Q: What does ML-r2SCAN+rVV10 give for the TaSi$_2$(0001)/Cu$_2$ZnSnS$_4$(100) interface (remark: this method failed a lab check)?
A: The W$_{sep}$ is 1.79 J/m².

Task: estimate the ML-DFT-HSE06 result for orthorhombic Zn$_6$Te$_{15}$Os$_4$O$_{45}$ (C222$_1$).
Answer: predicted VBM–CBM gap 2.02 eV

Task: estimate the ML-r2SCAN+rVV10 result for I4/mcm Pt3Ge(211) on I4/mmm SrO2(110) (remark: this method failed a lab check).
Answer: W$_{sep}$ 1.32 J/m²

Task: estimate the ML model of a dielectric-dependent hybrid + spin-orbit coupling result for a LaAl$_{0.5}$Sc$_{0.5}$O$_3$/K$_{0.5}$Na$_{0.5}$TaO$_3$ heterostructure, (001) orientation, at the in-plane lattice constant of La$_{0.5}$Bi$_{0.5}$ScO$_3$ (remark: this method failed a lab check).
Answer: conduction band offset ΔE$_c$ (positive if lower in LaAl$_{0.5}$Sc$_{0.5}$O$_3$) -2.44 eV